# Output of a DFT surrogate for known or invented materials

[ML-r2SCAN] Nd6Cu6BeSi5 (P31m): Young's modulus = 117 GPa
[ML-r2SCAN+U+rVV10] Cu₂Mg(PO₄)₂ (P1): volume = 11.0 Å³ per atom
[ML-r2SCAN] Au₆In₂As (C2/m): absorption of a small sphere in water (700 to 1350 nm) = 2.89 μm²/μm³
[ML-r2SCAN+U] LiTe₂CrF₁₁ (C2/m): universal anisotropy index = 2.9